# Surrogate-model predictions for materials that may not exist (not simulated directly)

Task: estimate the ML-r2SCANh result for titanium vanadium oxide (TiV$_{2}$O$_{4}$) in #62 (remark: without LO-TO splitting).
Answer: highest-frequency Γ mode without LO–TO splitting 727 cm^-1

Task: estimate the ML-r²SCAN result for the (111) surface of ErAuPaS3 in Cmcm (from the bulk band edges) (remark: 4f levels left out).
Answer: VBM depth below vacuum 4.31 eV

Task: estimate the ML-r2SCAN+D3 result for Ga$_{5}$Ge$_{53}$Se$_{42}$ glass (remark: a learned potential made the glass).
Answer: predicted band gap excluding tail states 1.35 eV

Task: estimate the ML-r²SCAN result for Na$_{2}$Ni$_{4}$ZrNbSi$_{4}$O$_{17}$F in #4.
Answer: hole effective mass 10.3 mₑ

Q: What does ML-HSE06 give for lead tin fluoride (PbSnF$_{6}$) in #148?
A: The predicted bandgap is 5.89 eV.

Task: estimate the ML model of a calculation of effective masses (r2SCAN on HSE06's structure, without spin-orbit coupling) result for AsP7Pb4O28 in Pbcn.
Answer: ⟨m$_{h}$*⟩ 8.3 mₑ

Task: estimate the ML-r2SCAN+D3 result for Ge$_{26}$S$_{60}$Se$_{14}$ glass (remark: a learned potential made the glass).
Answer: E$_{form}$ -0.18 eV per atom

Q: What does ML-r²SCAN give for magnesium indium copper selenide (MgIn$_{2}$Cu$_{3}$Se$_{6}$) in #131?
A: The ρ(300 K) is 63 micro-ohm cm.

Q: What does ML-r2SCAN+rVV10 give for C2H3O3PPb in R-3?
A: The effective mass of electrons is 1.80 mₑ.

Task: estimate the ML-r²SCAN result for Cs$_{6}$ZnAs$_{2}$Se in #166.
Answer: clamped-ion permittivity ε$_{∞}$ computed with the r2SCAN functional 4.57

Task: estimate the ML-r2SCAN+rVV10 result for BaO-ended BaSnO$_{3}$ (001) (cubic perovskite type) covered by Cu (001) (remark: this method failed a lab check).
Answer: work of separation (WoS) 0.74 J/m^2

Task: estimate the ML-r²SCAN result for crystalline W3Al on amorphous ZrO2 (remark: a learned potential made the glass).
Answer: W$_{sep}$ (unrelaxed) 3.10 J/m^2

Task: estimate the ML-r2SCAN+U result for La2MgO4 in P42/ncm.
Answer: E$_{f}$ -3.50 eV per atom

Q: What does ML-PBEsol + spin-orbit coupling give for Co5GeP in P4/mmm?
A: The ρ(300 K) is 36.3 micro-ohm cm.

Q: What does ML-HSE06 give for indium-site magnesium (MgIn) in ordered In$_{0.2}$Ga$_{0.8}$Sb in #44 (remark: further charges may be stable)?
A: The (+/0) charge transition level above the VBM is 0.01 eV.

Q: What does ML-r2SCAN+rVV10 give for the (001) KGaSiS$_{4}$ surface in #4?
A: The VBM depth below vacuum is 4.96 eV.

Task: estimate the ML-r²SCAN result for Ti3(AsO4)4(O2)2 in P-1.
Answer: hole effective mass 17.2 mₑ

Q: What does ML-HSE06 + spin-orbit coupling give for the In$_{0.1875}$Al$_{0.75}$Ga$_{0.0625}$As–Al$_{0.625}$Ga$_{0.375}$P$_{0.75}$Sb$_{0.25}$ heterointerface, (001) orientation, at the in-plane lattice constant of InP (remark: this method failed a lab check)?
A: The valence band offset E$_{v}$(In$_{0.1875}$Al$_{0.75}$Ga$_{0.0625}$As) − E$_{v}$(Al$_{0.625}$Ga$_{0.375}$P$_{0.75}$Sb$_{0.25}$) is -0.28 eV.

Q: What does ML-r2SCAN with HSE06 band edges give for the YGa$_{2}$/β-Ga$_{2}$O$_{3}$ (100) contact (remark: this method failed a lab check)?
A: The n-type Schottky barrier height is 0.02 eV.

Task: estimate the ML-r²SCAN result for tin tantalum sulfide (SnTaS$_{4}$) in #12.
Answer: mean linear CTE at 300 K 16.5 10⁻⁶/K

Q: What does ML-r2SCAN with HSE06's shift give for B$_{0.53}$Ba$_{0.39}$Y$_{0.08}$O$_{x}$N$_{y}$ glass (N/(N+O) = 0.36) (remark: a learned potential made the glass; this method failed a lab check)?
A: The predicted optical gap E$_{opt}$ from Tauc extrapolation is 4.03 eV.

Q: What does ML-HSE06 give for Rb$_{5}$Cu$_{5}$O$_{8}$(O$_{2}$)$_{2}$ in #12?
A: The predicted bandgap is 2.41 eV.

Q: What does ML-PBEsol give for Cr2La in I4/mcm?
A: The E$_{f}$ is 0.26 eV per atom.

Task: estimate the ML-RPBE result for a (010) slab of actinium nickel phosphide (AcNi$_{5}$P$_{3}$) in #63.
Answer: E$_{ads}$(O) from RPBE -0.74 eV

Q: What does ML-RPBE give for the (0001) intermetallic TiPt$_{12}$ surface in #176?
A: The E$_{ads}$(H) from RPBE is -0.38 eV.

Task: estimate the ML-r²SCAN result for Y$_{24}$Sc$_{7}$Zn$_{7}$Ga$_{2}$Ni$_{4}$ in #63.
Answer: plasma frequency 1.29 eV

Task: estimate the ML-r2SCAN+rVV10 result for Si$_{0.61}$C$_{0.2}$N$_{0.19}$ glass (density 3.050 g/cm³) (remark: a learned potential made the glass).
Answer: E$_{form}$ -0.16 eV per atom

Q: What does ML-HSE06 give for BaCo2Ta2O8 in R-3?
A: The predicted bandgap is 4.33 eV.

Q: What does ML-r²SCAN give for AuZn on SiGe(001)?
A: The interface energy is 0.74 J/m^2.

Q: What does ML-r2SCAN+rVV10 give for P2/c Lu2WO6(100) on Cmc21 Bi2GeO5(100), fit 3 (remark: this method failed a lab check)?
A: The work of interfacial separation is 1.43 J/m^2.

Task: estimate the ML-r2SCAN+rVV10 result for the (001) surface of C8H8N2O2S4Zn in P-1.
Answer: specific surface energy 0.15 J/m^2

Q: What does ML-r²SCAN give for the (010) surface of La2Ga4Al3 in Cmce?
A: The electron work function is 3.85 eV.